Crystal  Method  Remark  Estimated Tauc band gap [eV]
amorphous Hf3Si30Te67  ML-r²SCAN with HSE06's shift  a learned potential made the glass; this method failed a lab check  1.05
SiBAlOxNy glass (Si:B:Al = 46:45:9, O:N = 38:62)  ML-r²SCAN with HSE06's shift  a learned potential made the glass; this method failed a lab check  4.72
amorphous In11Sb11S78  ML-r²SCAN with HSE06's shift  a learned potential made the glass; this method failed a lab check  1.71
amorphous Si54Sn32Ta14 oxide  ML-r²SCAN with HSE06's shift  a learned potential made the glass; this method failed a lab check  4.38
amorphous (B2O3)0.553(P2O5)0.202(CaO)0.246  ML-r²SCAN with HSE06's shift  a learned potential made the glass; this method failed a lab check  7.52
amorphous (Ta2O5)0.83(Nb2O5)0.057(TiO2)0.113  ML-r²SCAN with HSE06's shift  a learned potential made the glass; this method failed a lab check  4.51
amorphous La0.92Y0.03B0.03Ba0.02O0.841N0.433  ML-r²SCAN with HSE06's shift  a learned potential made the glass; this method failed a lab check  2.82
amorphous Hf84Ba11Al5 oxide  ML-r²SCAN with HSE06's shift  a learned potential made the glass; this method failed a lab check  5.54
amorphous (Y2O3)0.36(ZrO2)0.529(Ta2O5)0.11  ML-r²SCAN with HSE06's shift  a learned potential made the glass; this method failed a lab check  5.08
amorphous Zr40Mo34W13Sc13 oxide  ML-r²SCAN with HSE06's shift  a learned potential made the glass; this method failed a lab check  4.09
amorphous Al64Ni24Na12 oxide  ML-r²SCAN with HSE06's shift  a learned potential made the glass; this method failed a lab check  4.56
amorphous (Al2O3)0.685(La2O3)0.167(BaO)0.148  ML-r²SCAN with HSE06's shift  a learned potential made the glass; this method failed a lab check  6.02